Estimates, from a fitted model

# ML-estimated band gap [eV]; ML-estimated high-frequency relative permittivity; ML-estimated Debye temperature [K]; ML-estimated temperature of fusion [K]
BaSbAgSe3 1.57 8 180 1032
Sn0.25Ge1.75Sb2Te4Se 0.57 33 180 781
Cs2Tl2ZnSi4O12F2 3.60 2.8 310 1321
TeH 1.65 7.0 150 395
ZnCu2Sn0.1Si0.9S4 2.70 6.1 350 1363
CsPbI0.23Br2.77 2.30 4.2 120 812
CsZn2Al2.55Fe0.45O7 3.96 2.8 410 1696
Ca3Ce6S4Se8 2.01 5.9 250 1880
CsSn0.13Ge0.87Br3 2.36 4.9 140 692
HfCl2O7 (Pa-3) 6.59 2.8 290 755
Ga1.32Sb0.68Se0.3 0.71 14 250 900
AlF2.3Br0.7 7.66 2.3 420 957
Zn0.8Mg0.2Al2O4 6.53 3.0 760 2063
LiAuI2.64Br1.36 (P21/c) 1.25 6.9 120 537
InSiAgSe4 2.17 6.7 200 1080
ClLi0.04Na0.96 8.34 2.3 310 999